Estimates, from a fitted model

Keep in mind that the ML-estimated lattice constant c of BaLaCrO₄ [I4/mmm, #139] is 15.03 Å. CdCu9Ge4 (I4/mcm) is associated with an ML-estimated c-axis lattice constant of 9.73 Angstrom. We take the ML-estimated cell parameter c of Rb₄SrSi₃Se₉ (R3, #146) to be 15.77 angstroms.